Formula  Symmetry  Theory  Hole eff. mass [m0]
Th2HfO6  P2/c  ML-r²SCAN  2.6
C₄H₁₆F₄CuN₆  C2/c  ML-r2SCAN+rVV10  17
Pb2Cs5O9(OH)·H2O  P1  ML-r²SCAN  20
Ca₈P₅Br  I4̄  ML-r2SCAN+rVV10  0.8